According to ML-r2SCAN+rVV10 with HSE06 band edges, ZnO(101̄0) grown on WO₃(001) has a valence band offset (ZnO relative to WO₃) of 1.12 eV.
At the ML-r2SCAN+rVV10 with HSE06 band edges level, Si₂N₂O(110) grown on hexagonal MoTe₂(0001) shows a valence band offset (Si₂N₂O relative to MoTe₂) of -1.77 eV.
At the ML-r2SCAN+rVV10 with HSE06 band edges level, Pm-3m ScF3(110) on Fm-3m LiF(100), fit 2 shows a valence band offset (ScF₃ relative to LiF) of -0.55 eV.
At the ML-r2SCAN+rVV10 with HSE06 band edges level, Fm-3m MgO(100) on P63mc CdBr2(0001) [4H polytype] shows a valence band offset (MgO relative to CdBr₂) of 1.67 eV.
According to ML-r2SCAN+rVV10 with HSE06 band edges, F-43m InSb(110) on P-4m2 HgCdTe2(100) [zincblende (110)] has a valence band offset (InSb relative to HgCdTe₂) of 0.46 eV.
At the ML-r2SCAN+rVV10 with HSE06 band edges level, P42/mnm MnO2(101) on F-43m HoAuSn(100) (remark: 4f levels left out) shows a valence band offset (MnO₂ relative to HoAuSn) of -1.68 eV.
According to ML-r2SCAN+rVV10 with HSE06 band edges, ScAl₃C₃(0001) grown on Y₂MoO₆(110) has a valence band offset (ScAl₃C₃ relative to Y₂MoO₆) of 3.04 eV.
According to ML-r2SCAN+rVV10 with HSE06 band edges, cubic ZrO₂(111) grown on MoSe₂(0001) has a valence band offset (ZrO₂ relative to MoSe₂) of -2.46 eV.